Values estimated by a neural network for known or invented materials (not calculations):

formula	symmetry	case	functional	mean hole mass in HSE06 [mₑ]
AgBeAlTe3	Cc	carriers: holes	ML-HSE06 with spin-orbit coupling where it matters, averaged at 300 K, over all directions	0.5